# Learned estimates of DFT results for known or invented materials (not calculations)

With ML-DFT (r2SCAN), we obtain for amorphous As52Al48 oxynitride with 23% N (remark: a learned potential made the glass) an estimated energy gap including band tails of 2.83 eV.
With ML-hybrid DFT (HSE06), we obtain for amorphous Sr49As34Ta17 oxynitride with 15% N (remark: a learned potential made the glass) an estimated energy gap including band tails of 4.09 eV.
With ML-hybrid DFT (HSE06), we obtain for amorphous Si22Ga10Se68 (remark: a learned potential made the glass) an estimated Eg excluding tail states of 2.61 eV.
Calculations on amorphous Si53Al25Ta22 oxynitride with 34% N with ML-hybrid DFT (HSE06) (remark: a learned potential made the glass) yield an estimated energy gap including band tails of 3.56 eV.
With ML-hybrid DFT (HSE06), we obtain for amorphous Si79Sr21 oxide (remark: a learned potential made the glass) an estimated energy gap including band tails of 5.42 eV.
With ML-DFT (r2SCAN), we obtain for glassy Si17.5Al15.7La3.3O63.5 (remark: a learned potential made the glass) an estimated energy gap including band tails of 4.28 eV.
With ML-r²SCAN+D3, we obtain for glassy GeSiSbSe (atomic ratio Ge:Si:Sb:Se = 24:15:16:45) (remark: a learned potential made the glass) an estimated Eg excluding tail states of 1.40 eV.
Calculations on glassy GeSiTe (atomic ratio Ge:Si:Te = 22:5:73) with ML-hybrid DFT (HSE06) (remark: a learned potential made the glass) yield an estimated Eg excluding tail states of 1.29 eV.
Calculations on glassy Si28.9Ta5.1O56.7N9.2 with ML-hybrid DFT (HSE06) (remark: a learned potential made the glass) yield an estimated energy gap including band tails of 3.83 eV.
Calculations on glassy Al19.1Si12.8La9.5O38.7N19.9 with ML-hybrid DFT (HSE06) (remark: a learned potential made the glass) yield an estimated energy gap including band tails of 4.09 eV.
Calculations on amorphous Sb20As10S70 with ML-r²SCAN+D3 (remark: a learned potential made the glass) yield an estimated Eg excluding tail states of 1.61 eV.
Calculations on glassy Al21.8Si18.6O39.4N20.3 with ML-DFT (r2SCAN) (remark: a learned potential made the glass) yield an estimated energy gap including band tails of 3.42 eV.
With ML-DFT (r2SCAN), we obtain for amorphous Ta44Al32Sc24 oxide (remark: a learned potential made the glass) an estimated energy gap including band tails of 3.86 eV.
With ML-r²SCAN+D3, we obtain for glassy GeAsTeS (atomic ratio Ge:As:Te:S = 24:2:47:27) (remark: a learned potential made the glass) an estimated Eg excluding tail states of 1.20 eV.
Calculations on glassy AsTeS (atomic ratio As:Te:S = 36:44:20) with ML-hybrid DFT (HSE06) (remark: a learned potential made the glass) yield an estimated Eg excluding tail states of 1.57 eV.
With ML-hybrid DFT (HSE06), we obtain for glassy Si28.5Y4.2Sr2.1O65.3 (remark: a learned potential made the glass) an estimated energy gap including band tails of 5.84 eV.
With ML-DFT (r2SCAN), we obtain for glassy Si18.3Sc10.4Sr9.1Ti3.7O38N20.5 (remark: a learned potential made the glass) an estimated energy gap including band tails of 2.60 eV.
Calculations on glassy GaGeTe (atomic ratio Ga:Ge:Te = 6:16:78) with ML-r²SCAN+D3 (remark: a learned potential made the glass) yield an estimated Eg excluding tail states of 0.92 eV.
With ML-hybrid DFT (HSE06), we obtain for glassy Si27.6Al3.4La3.4O65.5 (remark: a learned potential made the glass) an estimated energy gap including band tails of 5.84 eV.
With ML-hybrid DFT (HSE06), we obtain for glassy Si21.8Mg14.9Ti1.5O61.7 (remark: a learned potential made the glass) an estimated energy gap including band tails of 4.74 eV.
Calculations on glassy Si17.3Ta14.8O60.4N7.5 with ML-hybrid DFT (HSE06) (remark: a learned potential made the glass) yield an estimated energy gap including band tails of 3.98 eV.
Calculations on glassy GeSiAsSe (atomic ratio Ge:Si:As:Se = 26:13:15:46) with ML-r²SCAN+D3 (remark: a learned potential made the glass) yield an estimated Eg excluding tail states of 1.56 eV.
With ML-hybrid DFT (HSE06), we obtain for glassy Si30.5Sc6.2O49.4N13.9 (remark: a learned potential made the glass) an estimated energy gap including band tails of 4.52 eV.
Calculations on glassy GaGeSiSe (atomic ratio Ga:Ge:Si:Se = 8:34:6:52) with ML-r²SCAN+D3 (remark: a learned potential made the glass) yield an estimated Eg excluding tail states of 1.63 eV.
With ML-hybrid DFT (HSE06), we obtain for glassy Si18.6Sr16.6La4.4O60.4 (remark: a learned potential made the glass) an estimated energy gap including band tails of 5.39 eV.
With ML-r²SCAN+D3, we obtain for glassy GaSiSbS (atomic ratio Ga:Si:Sb:S = 2:4:11:83) (remark: a learned potential made the glass) an estimated Eg excluding tail states of 1.83 eV.
Calculations on glassy Ta11.6Sr11.2Ti7.2Ga6.1O63.8 with ML-DFT (r2SCAN) (remark: a learned potential made the glass) yield an estimated energy gap including band tails of 3.59 eV.
Calculations on glassy Ta13.3Si11.7Al7.4O67.6 with ML-hybrid DFT (HSE06) (remark: a learned potential made the glass) yield an estimated energy gap including band tails of 4.88 eV.
Calculations on amorphous As37La35Al18Ti10 oxide with ML-hybrid DFT (HSE06) (remark: a learned potential made the glass) yield an estimated energy gap including band tails of 4.92 eV.
With ML-DFT (r2SCAN), we obtain for glassy Si25.2Al9.8O65 (remark: a learned potential made the glass) an estimated energy gap including band tails of 4.85 eV.
With ML-DFT (r2SCAN), we obtain for amorphous Si58Al29Y8Sr5 oxide (remark: a learned potential made the glass) an estimated energy gap including band tails of 4.61 eV.
Calculations on glassy Si30.1Y6.6O50N13.3 with ML-DFT (r2SCAN) (remark: a learned potential made the glass) yield an estimated energy gap including band tails of 3.78 eV.